At the ML-HSE06 with spin–orbit coupling level, the interface of In₀.₅₆₂₅Al₀.₁₂₅Ga₀.₃₁₂₅As with MgSe on a (001) Al₀.₅Ga₀.₅As substrate (remark: this method failed a lab check) shows a valence band offset of In₀.₅₆₂₅Al₀.₁₂₅Ga₀.₃₁₂₅As with respect to MgSe of 1.89 eV.
At the ML-r2SCAN+rVV10 with HSE06 band edges level, a Ni (001)/Mg-terminated KMgF₃ (001) (cubic perovskite type) stack shows an n-type Schottky barrier of 4.47 eV.
According to ML-r²SCAN, crystalline NbAuC₂/Al₂O₃, with 7 interfacial O atoms per nm² (remark: a learned potential made the glass; this method failed a lab check) has a Φm,eff of 4.96 eV.
According to ML-r²SCAN, Li₂Ag₃SbMo₂O₁₀ [P-3m1] has a shear modulus μ of 16.4 GPa.
According to ML-r²SCAN, Sc₃Sr/SiO₂ (remark: a learned potential made the glass; this method failed a lab check) has a Φm,eff of 2.89 eV.
At the ML-r²SCAN level, Y₅Pd₅Zn₂ [C2/m] shows a formation enthalpy of -0.78 eV/atom.
According to ML-r2SCAN+rVV10, CsTiF5 [Pnma] has a predicted E_gap of 5.00 eV.
At the ML-r²SCAN level, Y₃HfAs₂F₇ [R3m] shows a static k value of 27.3.